{"compound": "intermetallic Ta4Ti4Mo3Ru", "space_group": "No. 8", "method": "ML-r²SCAN", "unscreened plasma frequency [eV]": 4.24}
{"compound": "GaSb/Ga0.625Al0.375P interface (substrate: GaAs(001))", "method": "ML-HSE06 with spin–orbit coupling", "remark": "this method failed a lab check", "Ec(Al0.375Ga0.625P) - Ec(GaSb) [eV]": -0.17}
{"compound": "amorphous SiO2/HfO2 interface modified by a layer of protactinium oxide", "method": "ML-r²SCAN", "remark": "a learned potential made the glass; this method failed a lab check; the HfO2 is largely crystalline", "Vth change [V]": -0.213}
{"compound": "scandium gallium nitride Sc3GaN4", "space_group": "No. 65", "system": "(150) slab", "method": "ML-r²SCAN", "VBM depth below vacuum [eV]": 3.92}
{"compound": "barium gallium molybdenum oxide Ba3Ga2MoO9", "space_group": "No. 139", "method": "ML-HSE06", "electronic dielectric constant": 4.64}
{"compound": "F-43m ZnTe(100) on F-43m CdTe(110)", "method": "ML-r2SCAN+rVV10 with HSE06 band edges", "Ev(ZnTe) - Ev(CdTe) [eV]": 0.24}
{"compound": "LaC2/4H-SiC(0001) Schottky junction", "method": "ML-r2SCAN with HSE06 band edges", "remark": "this method failed a lab check", "n-SBH [eV]": 1.06}
{"compound": "Al(001) on SnO(001) (litharge structure)", "method": "ML-r2SCAN+rVV10", "remark": "this method failed a lab check", "reversible work per unit area to separate the interface into two free surfaces [J/m²]": 0.67}
{"compound": "monolayer α-In2Se3 (octahedral In down) on ZrC(100)", "method": "ML-r2SCAN+rVV10 with HSE06 band edges", "remark": "this method failed a lab check", "n-SBH [eV]": -0.51}
{"compound": "a-SiO2/(Be,Pm)Ox/a-HfO2 (Be:Pm = 75:25 in the interlayer)", "method": "ML-r²SCAN", "remark": "a learned potential made the glass; this method failed a lab check; the HfO2 is largely crystalline", "Vth change [V]": -0.128}
{"compound": "rubidium copper mercury antimonide RbCu2HgSb5", "space_group": "No. 1", "method": "ML-r²SCAN", "ΔEf [eV atom⁻¹]": -0.10}
{"compound": "KY3ThH11", "space_group": "Pmc21", "method": "ML-r²SCAN", "bulk modulus B0 [GPa]": 65}
{"compound": "Cs2PaI5Cl (116)", "space_group": "No. 107", "method": "ML-r2SCAN+rVV10", "VBM depth below vacuum [eV]": 4.26}
{"compound": "Al2ZnSnAs2P2", "space_group": "No. 8", "method": "ML-r2SCAN+rVV10", "ΔEf [eV atom⁻¹]": -0.44}
{"compound": "La0.5Y0.5Al0.5In0.5O3/Sr0.5Ba0.5TiO3 interface (substrate: CaTiO3(001))", "method": "an ML model of a dielectric-dependent hybrid with spin–orbit coupling", "remark": "this method failed a lab check", "Ev(La0.5Y0.5Al0.5In0.5O3) - Ev(Ba0.5Sr0.5TiO3) [eV]": -0.46}
{"compound": "amorphous TiO2–Al2O3–HfO2 (64.4 mol% TiO2, 14.9 mol% Al2O3, 20.7 mol% HfO2)", "method": "ML-r2SCAN+rVV10", "remark": "a learned potential made the glass", "Young's modulus E [GPa]": 139}